Machine-learned estimates follow: all values approximate what the named method would give, and none is a calculation or measurement. Some random noise has been added.

Note on CuZn on Si(111) with the Zr_i defect at the interface (remark: an idealized interface): best-site segregation energy with ML-predicted r2SCAN is -1.3 eV.
Within ML-predicted HSE06, the pair stabilization energy (energy saved by combining two neutral defects into a neutral complex) for the 1NN complex of substitutional W on the Ge site with Zr at a site normally held by Si in SiGe, ordered as zinc blende (the real alloy is random) comes to about 1.5 eV.
[ML-predicted HSE06] The neutral-interstitial binding energy for Ge (Fd-3m) containing interstitial Zr attached to a vacancy with two Sn on neighbouring lattice sites is 2.4 eV.
Density functional theory with ML-predicted r2SCAN+rVV10 puts the relaxed interfacial work of separation for the Pb(001)/Ta-ended TaB2(0001) (aluminium diboride structure) boundary decorated with Mn at 5.1 atoms per nm² (remark: this method has passed no lab check, and failed one on pairs that react) at about 3.04 J/m².
Note that the ML-predicted r2SCAN minimum segregation energy (interface minus semiconductor interior, at the most favourable site) for Mo at an interstitial site at the Si(111) face beneath a layer of Ti2Ga3 (remark: an idealized interface) is -2.0 eV.
Modelling the N-on-As substitution with an extra Zr atom between lattice sites as its nearest neighbour in zinc-blende GaAs (remark: all defects neutral) with ML-predicted HSE06, one finds that the binding energy is 1.11 eV.
Within ML-predicted HSE06, the neutral-pair binding energy for F at a site normally held by O and an interstitial Ni atom side by side in LaAlO3 comes to 0.14 eV.
Applied to the Sc interstitial paired with the Sb-on-O substitution at nearest-neighbour distance in hexagonal La2O3, ML-predicted HSE06 gives the neutral complex binding energy as 3.7 eV.
For the defect-pair binding energy for the nearest-neighbour pair of Co on the Te sublattice and substitutional vanadium on the Te site in monolayer MoTe2 (remark: all defects neutral), the ML-predicted HSE06 value is 0.5 eV.
The short answer is that the ML-predicted HSE06 pair binding energy (neutral charge states, negative if unbound) for Re on the Si sublattice directly beside one Cr atom in place of a host Ge atom in SiGe, ordered as zinc blende (the real alloy is random) is 1.8 eV.
The relaxed separation energy per unit area that ML-predicted r2SCAN+rVV10 assigns to In(101) on Nb-ended NbB2(0001) (aluminium diboride structure) with an amount of Cr equivalent to 1/4 ML between them (remark: this method has passed no lab check, and failed one on pairs that react) is 3.4 J/m2.
Applied to the Ta/Ge(001) interface with a substitutional Zn atom (remark: an idealized interface), ML-predicted r2SCAN gives the interfacial segregation energy as -0.9 eV.
ML-predicted HSE06 neutral-pair binding energy (positive when the pair is more stable than its separate neutral parts) for the Bi_Sb substitutional defect and a vacancy on the Sb sublattice in adjacent positions in the GaSb (F-43m) lattice: about 1.3 eV.
ML-predicted r2SCAN | the Cu_i defect where CuTe meets Si(110) (remark: an idealized interface) | segregation energy | -1.4 eV
At the ML-predicted r2SCAN level, the dopant segregation energy (best interface site relative to the semiconductor interior, negative if the interface is preferred) for Al at an interstitial site where Sc3Si5 meets Si(001) (remark: an idealized interface) is -0.85 eV.
[ML-predicted r2SCAN+rVV10] The interfacial work of separation (both surfaces relaxed, impurity retained by the one that binds it more strongly) for Pd(111) deposited over 1.1e15 N atoms per square centimetre on tugarinovite-type MoO2(100) (remark: this method has passed no lab check, and failed one on pairs that react) is 0.3 J/m².
